Estimated by a model fitted to DFT

AlAs (space group F-43m), diffusing N interstitials in charge state -3, zinc-blende by ML-HSE06 -> migration barrier 1.65 eV
LiTaO3 (space group R3c), In(i) with charge +1, rhombohedral by surrogate r2SCAN -> migration barrier 1 eV
ZnS (space group F-43m), 0 state of interstitial Ti atoms, zinc-blende by ML-r2SCAN -> activation energy for migration 1.16 eV
ZrO2, vacancy-assisted Cl on O sites (with V_O) in charge state -1, monoclinic by ML-estimated r2SCAN -> migration enthalpy 2.86 eV
bulk hexagonal BN, mobile interstitial Co in the +1 charge state by ML-predicted r2SCAN -> migration energy 0.19 eV
Sc2O3 (space group Ia-3), S migration by the interstitial mechanism, bixbyite, charge 0 by estimated HSE06 -> migration barrier 1.55 eV
AlN (space group P63mc), B(i)^+1, wurtzite by ML-predicted HSE06 -> hopping barrier for long-range diffusion 1.35 eV
silicon, Si-site Mg with an adjacent Si vacancy carrying total charge +2 by surrogate r2SCAN -> migration barrier 1.77 eV
wurtzite BeO, O-site I with an adjacent O vacancy [-1] by ML-r2SCAN -> migration barrier 5.55 eV
TaN (space group P-6m2), strontium hopping via vacancies, WC-type, on Ta's site, paired with a vacancy of Ta by ML-predicted r2SCAN -> migration barrier 4.09 eV
ZnTe (space group F-43m), Sc atom at an interstitial site with charge +1, zinc-blende by surrogate HSE06 -> rate-limiting migration barrier 1.22 eV
rutile TiO2, Sn in interstitial configuration in charge state 0 by ML-estimated r2SCAN -> activation energy for migration 1.18 eV